Estimates, from a fitted model

TaH5 has an ML-estimated melting point of 380 kelvins. It is well established that the ML-estimated point of fusion of Na6ZnO4 is 1043 kelvin.